trigonal Ca18Al3CrBi3P4 in P-3m1 by ML-DFT (r2SCAN) -> bulk modulus 36.9 GPa
a-Al0.47Si0.3Ta0.23Ox by ML-hybrid DFT (HSE06) (remark: a learned potential made the glass) -> estimated gap with tail states 5.01 eV
C3H6N7NaO2 in C2/c, neutral Na vacancy, Na-rich by ML-DFT (r2SCAN) -> defect formation energy 5.39 eV
tetragonal SiSeF8 in P-42_1m by ML-r2SCAN+rVV10 -> shear modulus 9.4 GPa
orthorhombic OsF4 in Fdd2, (010) face, from the bulk band edges by ML-hybrid DFT (HSE06) -> ionization potential 9.23 eV
a-Ge–Se–S (9 at.% Ge, 10 at.% Se and 81 at.% S) by ML-r2SCAN+rVV10 (remark: a learned potential made the glass) -> density 2.41 g/cm³
a-Si0.72Y0.14Mg0.08Ti0.06Ox by ML-DFT (r2SCAN) (remark: a learned potential made the glass) -> estimated gap with tail states 3.52 eV
monoclinic LiNiO2 in P2_1/c, O vacancy (V(O)) diffusion, ion charge: -2, path: the easiest by ML-r2SCAN on a learned potential's paths -> migration barrier 1.18 eV
In0.375Ga0.625As0.125Sb0.875–MgS0.4375Se0.1875Te0.375 heterointerface, (001) orientation, at the in-plane lattice constant of GaAs0.125Sb0.875 by ML-HSE06 + spin-orbit coupling (remark: this method failed a lab check) -> electron barrier from the first layer into the second 0.76 eV
cubic Hg4Ge23 in Pm-3n, (211) face by an ML model of the study of adsorption in HSE06 (starting from r2SCAN's structures) -> adsorption energy of H by HSE06 -0.30 eV
Bi(0001) deposited on bismite-structured Bi2O3(−101) by ML-r2SCAN+rVV10 with HSE06 band edges -> electron barrier 1.67 eV
V3B2/c-BN(001) Schottky junction by ML-r2SCAN with HSE06 band edges (remark: this method failed a lab check) -> electron barrier 3.07 eV
GaSb–Al0.875Ga0.125As0.4375Sb0.5625 heterointerface, (110) orientation, at the in-plane lattice constant of GaAs by ML-HSE06 + spin-orbit coupling (remark: this method failed a lab check) -> hole barrier from the first layer into the second 0.84 eV
Al(001) on K-ended KMgF3(001) (cubic perovskite structure) by ML-r2SCAN+rVV10 with HSE06 band edges -> electron barrier 4.42 eV
a-In–As–Se (41 at.% In, 40 at.% As and 19 at.% Se) by ML-r2SCAN+rVV10 (remark: a learned potential made the glass) -> formation energy -0.30 eV/atom
AgSbO3–KNbO3 heterointerface, (001) orientation, at the in-plane lattice constant of CaZrO3 by an ML model of a dielectric-dependent hybrid + spin-orbit coupling (remark: this method failed a lab check) -> electron barrier from the first layer into the second 1.31 eV